The following values are all machine-learning estimates of the named functional's results, rather than calculations or measurements. Some random noise has been added.

ML-r²SCAN | the gallium (010)/magnesium fluoride (110) interface with 1.3e15 atoms/cm² of C (remark: not checked against measurements) | work of separation after relaxation | about 0.14 J m⁻²
With exchange and correlation described by ML-r²SCAN, the work of adhesion (energy per area to part the interface into relaxed surfaces, leaving the impurity where the energy is lower) for the ruthenium aluminide (110)/B-ended zirconium diboride (0001) stack with H at 12.6 atoms per nm² between the layers (remark: not checked against measurements) is 1.6 J m⁻².
Density functional theory with ML-r²SCAN+rVV10 puts the work of separation (relaxed separated slabs minus the joined interface, per unit area, with the impurity on its preferred side) for a film of barium (110) on Zr-ended zirconium diboride (0001) with O at an areal density of 12.5 nm^-2 at the interface (remark: this method has passed no lab check, and failed one on pairs that react) at 2.2 J m⁻².
Evaluating the relaxed adhesion energy (work per area to split the interface, minimized over which surface keeps the impurity) for yttrium oxyfluoride (0001) covered first with C at 3.5 atoms per nm² and then with Al3Sc (111) (remark: not checked against measurements) with ML-r²SCAN gives 0.7 J m⁻².
The relaxed interfacial work of separation that ML-r²SCAN assigns to an interface holding Zr at 3.0 atoms per nm² between silver (001) and niobium pentoxide (111) (remark: not checked against measurements) is about 0.8 J m⁻².
As for chromium (110) on Ta-ended tungsten carbide-type tantalum nitride (10-12) with 5.8 atoms of S per square nanometre between them (remark: this method has passed no lab check, and failed one on pairs that react), the relaxed work of separation with ML-r²SCAN+rVV10 comes out at 2.5 J m⁻².
Method: ML-r²SCAN+rVV10; property: relaxed work of adhesion; structure: the ruthenium (0001)/B-ended scandium diboride (11-21) junction incorporating 2.4 B atoms per square nanometre (remark: this method has passed no lab check, and failed one on pairs that react); value: 5.4 J m⁻².
Property: separation energy per unit area (after relaxation, impurity kept on the side that minimizes the energy); system: a layer of bismuth (0001) on a substrate of ditantalum silicide (101) with 1.29 ML of F sandwiched between them (remark: not checked against measurements); ML-r²SCAN value: 0.1 J m⁻².
The relaxed work of separation (cost per unit area of detaching the film, with the impurity on the more favourable face) obtained with ML-r²SCAN for niobium (110) on titanium nitride (110) with 4.5 atoms/nm² of O where the two meet (remark: not checked against measurements) is 2.95 J m⁻².
For a system consisting of the platinum (001)/C54-type titanium disilicide (001) boundary decorated with 7.7e14 P atoms per square centimetre (remark: not checked against measurements), the ML-r²SCAN relaxed film-substrate work of separation is about 1.9 J m⁻².
The value we adopt for the ML-r²SCAN+rVV10 work of separation (relaxed, with the impurity staying on whichever surface gives the lower energy) of zirconium carbide (001) coated with nickel monoaluminide (110), with Mn at a dose of 7.5e14 cm^-2 at the boundary (remark: this method has passed no lab check, and failed one on pairs that react) is 3.32 J m⁻².
With exchange and correlation described by ML-r²SCAN, the interfacial work of separation for the tungsten (110)/Ti-ended pentatitanium trisilicide (0001) boundary decorated with 1.0e15 S atoms per square centimetre (remark: not checked against measurements) is 1.7 J m⁻².
ML-r²SCAN+rVV10 | antimony (0001)/TaN-ended ε-TaN-type tantalum nitride (11-21) with Zr at a dose of 1.1e15 cm^-2 between film and substrate (remark: this method has passed no lab check, and failed one on pairs that react) | relaxed work of separation (impurity left on the energetically preferred surface) | 2.9 J m⁻²
